These notes report only estimates from a machine-learned model of what the named methods would give, not calculations or measurements. Some random noise has been added.

In this work, the minimum segregation energy (interface minus semiconductor interior, at the most favourable site) for Cr at an interstitial site located at the Si(001)/TiAl2 boundary (remark: an idealized interface) at the ML-predicted r2SCAN level is -2.6 eV.
ML-predicted r2SCAN puts the dopant segregation energy (best interface site relative to the semiconductor interior, negative if the interface is preferred) for C on the Ge sublattice where Ta2Ni meets Ge(001) (remark: an idealized interface) at about -2.19 eV.
The interfacial segregation energy (energy at the preferred interface site, taking the semiconductor interior as zero) that ML-predicted r2SCAN assigns to As on the Si sublattice placed at the GdSi2 (ThSi2 type)-on-Si(001) interface (remark: an idealized interface) is -1.55 eV.
For N substituting for Si at the interface of Si(001) with an overlayer of amorphous Ba0.8La0.2O1.1 (remark: an idealized interface; a learned potential made the glass), we find the ML-predicted r2SCAN energy of segregation (dopant at the optimal interface site minus dopant in the semiconductor) to be -2.5 eV.
In the ML-predicted HSE06 description of a defect pair in cuprite Cu2O with one S atom in an interstitial position next to a single Co atom replacing Cu (remark: all defects neutral), the defect-pair binding energy is 2.2 eV.
The ML-predicted HSE06 functional places the binding energy (cost of moving the two defects far apart, all species neutral) for zircon, ZrSiO4 containing a single Pt interstitial and Pt on the Si sublattice as nearest neighbours at 6.1 eV.
Based on ML-predicted r2SCAN, the relaxed adhesion energy (work per area to split the interface, minimized over which surface keeps the impurity) for the TiN(001)/N-ended TaN(10-12) (tungsten carbide structure) junction incorporating 8.2 B atoms per square nanometre (remark: not checked against measurements) is estimated at about 1.3 J/m².
If you need the interstitial-to-cluster binding energy for a complex of one vacancy and four S on adjoining lattice sites in germanium after capturing an interstitial Mo atom (remark: all defects neutral), ML-predicted HSE06 gives 1.8 eV.
When Mo(110) on Nb2O5(111) (B-type pentoxide structure) with N at 4.0 atoms per nm² where the two meet (remark: this method failed a lab check: a work of adhesion's change between two substrates) is treated with ML-predicted r2SCAN+rVV10, the work of separation is 1.6 J/m².
The entry for a complex of the N_S substitutional defect and an interstitial N atom at nearest-neighbour separation in bulk 2H-WS2 (remark: all defects neutral) records the ML-predicted HSE06 binding energy as about 0.76 eV.
At the ML-predicted r2SCAN+rVV10 level, the work of separation for Cr(110) in contact with VSi-ended V3Si(001) (A15 structure) across an interface containing 2.3 atoms/nm² of C (remark: this method has passed no lab check, and failed one on pairs that react) is 4.85 J/m².
Applied to a complex of Ba occupying one W site and substitutional Ni on the W site at nearest-neighbour separation in monolayer WSe2, ML-predicted HSE06 gives the complex binding energy (sum of the two neutral formation energies minus that of the neutral pair) as about 1.3 eV.
Next is a single H atom replacing O and As substituting for O side by side in rock-salt MgO, where ML-predicted HSE06 puts the neutral binding energy (referenced to the two isolated neutral defects, positive if pairing is favoured) at 1.17 eV.
In this work, the bulk-to-interface segregation energy for one Ag atom in an interstitial position at the buried interface of amorphous Sc0.6La0.4O1.5-covered Si(001) (remark: an idealized interface; a learned potential made the glass) at the ML-predicted r2SCAN level is -1.44 eV.
For a system consisting of a substitutional As atom at the Si(001) face beneath a layer of PdGa5 (remark: an idealized interface), the ML-predicted r2SCAN interfacial segregation energy (energy at the preferred interface site, taking the semiconductor interior as zero) is -0.8 eV.
